Machine-learning estimates for real and hypothetical materials.

Q: What does ML-r2SCAN+rVV10 with HSE06 band edges give for Co (0001) deposited on NaF (001)?
A: The electron barrier is 4.14 eV.

Q: What does ML-r2SCAN on a learned potential's paths give for Sc vacancy (v_Sc) diffusion in scandium vanadate (ScVO4) (C2/m) (ion charge: 3, path: the easiest)?
A: The migration barrier is 1.64 eV.

Task: estimate the ML-DFT (r2SCAN) result for the Mg4LaCa (130) surface (Imm2).
Answer: surface energy 0.80 J/m2

Q: What does ML-r2SCAN+U+rVV10 give for SrCaO2 (P21/m)?
A: The bulk modulus is 101 GPa.

Q: What does an ML model of a learned potential give for silicon yttrium lanthanum oxynitride glass (Y/(Si+Y+La) = 0.11, La/(Si+Y+La) = 0.08, N/(N+O) = 0.28)?
A: The density is 3.21 g/cm³.

Task: estimate the ML model of a dielectric-dependent hybrid+SOC result for a CaSnO3/Ca0.5Pb0.5Hf0.5Ge0.5O3 heterostructure grown on CaTiO3(001) (remark: this method failed a lab check).
Answer: electron barrier from the first layer into the second 0.93 eV

Q: What does an ML model of the study of adsorption in HSE06 (starting from r2SCAN's structures) give for the (11-21) surface of ScCuGe (P-62m)?
A: The adsorption energy of H by HSE06 is -0.96 eV.

Task: estimate the ML-HSE06+SOC result for AlSb/Al0.4375Ga0.5625Sb on InAs(001) (remark: this method failed a lab check).
Answer: electron barrier from the first layer into the second -0.03 eV

Task: estimate the ML-r2SCAN with HSE06 band edges result for interstitial H in Pa3Rh3Sb4 (I-43d) (in the growth that favours it most) (remark: further charges may be stable).
Answer: formation energy with Fermi level in mid gap 1.04 eV

Q: What does ML-r2SCAN+rVV10 give for Re(0001) on B-ended Mo2B(001) (CuAl2 structure) (remark: this method failed a lab check)?
A: The work of separation is 5.27 J/m².

Q: What does ML-DFT (r2SCAN) give for the (010) surface of AlReO4 (Cmmm)?
A: The work function is 5.67 eV.

Q: What does ML-DFT (r2SCAN) give for a neutral Ag vacancy in Ag3VSe4 (Pmn21) (Ag-rich)?
A: The formation energy is 0.57 eV.

Q: What does ML-r2SCAN+rVV10 give for Pnma Tl2BeF4(001) on Fm-3m NiO(100) (remark: this method failed a lab check)?
A: The work of separation is 0.62 J/m².

Task: estimate the ML-DFT (r2SCAN) result for the (110) surface of magnesium tungsten oxide (MgWO4) (C2/m).
Answer: adsorption energy of CO by r2SCAN -0.40 eV

Task: estimate the ML-DFT (r2SCAN) result for AlY3 (Immm).
Answer: plasma frequency 2.91 eV

Task: estimate the ML-DFT (r2SCAN) result for the (010) surface of lanthanum monoxide (LaO) (Pmmn).
Answer: work function 2.52 eV